Estimates, from a fitted model

# ML-estimated incompressibility [gigapascals]; ML-estimated average volume per atom [Å³]
V₂SO₆: 43 12.2
CsLaO₂: 67 21
EuAl₆: 62 21
LuBr3: 18 33
Ba₂FeReN₆: 90 15.8
Mg0.49In0.483P0.0203Ti0.0067O: 130 12.4
CrSbSe₄: 38 23
FeCoCu: 150 11.7
CoB₂: 260 7.5
KGe₃ (No. 140): 28 26
Fd-3m Dy1.84Ho0.16Sn2O7: 200 12.7
Si₂Fe₂BiF₁₅: 34 13.5
Pmn21 Eu0.3Ba0.7B4O7: 90 10.5
Zr2GaO: 150 15.9
NaMnCoO₄ (No. 227): 90 11.1
NbPtW: 290 16.0